Surrogate-model predictions

- Cr2AlC(0001) grown on Nb4AlC3(0001): estimated r2SCAN+rVV10 work of separation W_sep 5.33 J/m2